ML estimates for known or invented materials (not calculations).

When PtSe$_2$ (0001)/SnO (001) is calculated with ML-r2SCAN+rVV10 with HSE06 band edges (remark: this method failed a lab check), the n-type Schottky barrier is 0.1 eV. We ran ML-r2SCAN with HSE06 band edges on IrSn$_2$ on top of F-terminated diamond (001) (remark: this method failed a lab check) and found that its n-type Schottky barrier is 1.4 eV. When orthorhombic Ga$_7$PtSi$_8$ (Pmmn) is calculated with ML-r²SCAN, the average linear thermal expansion coefficient at 300 K is 7 10⁻⁶/K. When tetragonal CuGeMn$_2$ (P4/mmm) is calculated with ML-r²SCAN, the incompressibility is 104 GPa. We ran ML-r²SCAN on monoclinic La$_3$Ni$_4$Sb$_2$ (C2/m) and found that its estimated energy band gap is 0.0 eV. When monoclinic CoGa$_{16}$Ir$_3$Mg$_{21}$Pt$_{24}$Ti$_7$ (P2$_1$/m) is calculated with ML-r²SCAN, the incompressibility is 137 GPa. We ran ML-r²SCAN on Y2ZnSb4 (P-4m2) and found that its shear modulus of elasticity is 33 GPa. We ran ML-r2SCAN+rVV10 on Cs8CdHg3Bi8Pt4 (P3m1) and found that its incompressibility is 20 GPa. When HfTi2Rh3 (P4/mmm) is calculated with ML-r²SCAN, the shear modulus of elasticity is 53 GPa. When Pmc21 InGaN2(100) [wurtzite (11-20)] on P4mm PbTiO3(100) is calculated with ML-r2SCAN+rVV10 with HSE06 band edges, the valence band step from PbTiO$_3$ to InGaN$_2$ is 0.5 eV. We ran ML-r²SCAN on a-Sn$_{0.41}$Zn$_{0.33}$Mg$_{0.19}$Ge$_{0.07}$O$_{1.48}$ (remark: a learned potential made the glass) and found that its static relative permittivity ε$_r$ is 13. When a-Nb$_{0.63}$S$_{0.25}$Co$_{0.12}$ is calculated with ML-r2SCAN+rVV10 (remark: a learned potential made the glass), the E-modulus is 142 GPa. When MoSi2 on ZnO(0001) is calculated with ML-r2SCAN with HSE06 band edges (remark: this method failed a lab check), the n-type Schottky barrier is -0.6 eV. We ran ML-r2SCAN+rVV10 on a hexagonal BaNbRbS$_4$(12$\bar{3}$0) slab (P6$_3$/m) (from the bulk band edges) and found that its E$_{vac}$ − E$_{VBM}$ is 5.7 eV. When a vacancy on the O sublattice in orthorhombic CsLi$_2$O$_3$Sc (Ama2) (in the growth that favours it most) is calculated with ML-r2SCAN with HSE06 band edges (remark: further charges may be stable), the midgap formation energy is 0.2 eV. When monoclinic CsO$_8$W$_2$Y (P2/c) is calculated with ML-HSE, the ε$_∞$ is 3.5.